Values estimated by a neural network (not simulated directly).

Task: estimate the ML-r²SCAN result for the neutral Fe vacancy in orthorhombic ordered Fe7CoSe3.5S0.5 in No. 47 (Fe-rich).
Answer: formation energy 0.10 eV

Q: What does ML-r²SCAN give for orthorhombic AuCd2H2 in No. 71?
A: The plasma frequency is 6.45 eV.